Estimates, from a fitted model

For each compound: ML-estimated Debye temperature θ_D [K]; ML-estimated atomic volume [Å³]; ML-estimated Young modulus [GPa]; ML-estimated ΔH_f [eV atom⁻¹]
Ge2Co: 400, 14.39, 180, -0.14
BaNi2Al9: 430, 18.22, 130, -0.38
ZnSiSb2: 280, 27.0, 80, -0.06
Cd2Ge: 230, 22.7, 66, 0.01
Al3Sc0.41Y0.59: 510, 18.56, 140, -0.48
NdP3 (Pm-3m): 320, 20.4, 100, -0.91
MnCaF6: 310, 14.63, 41, -3.16
BaSbCuTe3: 170, 31.8, 42, -0.74
ErGePd2: 240, 17.44, 100, -0.95
MgP0.9Te0.1 (Pnma): 410, 20.8, 90, -0.74
Sn2IO: 170, 26.4, 41, -0.89
LaSr0.7Mg0.3NiO4: 410, 12.51, 170, -2.70
HfNbTi0.75V0.25CoZr: 260, 17.94, 120, -0.18
Na0.94Sr0.06: 160, 40.8, 5.7, 0.00
Li3PrSiPd3Ru: 260, 16.05, 90, -0.57
Ga0.47In1.53Se3: 190, 27.4, 43, -0.69
ReSi3W4 (I4/mcm): 370, 14.10, 330, -0.23
Mn2Pt (P31m): 320, 14.59, 180, -0.40
NbVP0.97As0.03: 500, 14.10, 310, -0.89
Yb2SiIr2O9: 380, 11.52, 180, -2.37
Co0.77Mn0.23: 450, 11.68, 210, -0.10
TbHfGe: 260, 22.5, 130, -0.78
DyMgAg2: 210, 20.8, 64, -0.30
NdBr2.94I0.06: 170, 29.8, 35, -2.25